Ac6N3TeS2 in C2/m, (11-2) surface
functional: ML-DFT (r2SCAN)
work function: 2.03 eV